| formula | symmetry | method | v_F,rms [×10⁵ m/s] |
|---|---|---|---|
| NiCr3 | Cmcm | ML-r2SCAN meta-GGA | 2.31 |